Mo2RhTi (Cm, no. 8), (010) surface by ML-r2SCAN → WF 4.48 eV
Eu5Si3 (I4/mcm, no. 140), (001) surface by ML-r2SCAN → WF 3.29 eV
Bi2NiS5 (R-3m, no. 166), (0001) surface by ML-r2SCAN+rVV10 → WF 5.79 eV
Ga3MoRu4 (I4/mmm, no. 139), (116) surface by ML-r2SCAN → WF 4.63 eV
BaNi6P2 (P4/mmm, no. 123), (101) surface by ML-r2SCAN → WF 3.95 eV
AuLa4Pd (Cmmm, no. 65), (010) surface by ML-r2SCAN → WF 2.79 eV
ordered Sc2.5In0.5N2 (R-3m, no. 166), (01-12) surface by ML-r2SCAN → WF 2.91 eV
Cu3Ir4O12 (Im-3, no. 204), (211) surface by ML-r2SCAN → WF 5.71 eV
Ag2Mg4Ni (R-3m, no. 166), (21-31) surface by ML-r2SCAN+rVV10 → WF 3.73 eV
KLi2Te2 (I4/mmm, no. 139), (102) surface by ML-r2SCAN+rVV10 → WF 4.25 eV
Fe6Pd5Pt (Immm), (015) surface by ML-r2SCAN → WF 4.51 eV
Sn4Ni3O10 (Cmce), (001) surface by ML-r2SCAN → WF 4.85 eV
Au2TlZr2 (I4/mmm, no. 139), (001) surface by ML-r2SCAN+rVV10 → WF 4.07 eV
Ga2Ru2Sm (I4/mmm, no. 139), (001) surface by ML-LDA → WF 2.95 eV
Y5Ge3S (P63/mcm), (11-22) surface by ML-r2SCAN → WF 3.28 eV
Hf9N24Ta7 (R-3, no. 148), (01-12) surface by ML-PBEsol → WF 4.94 eV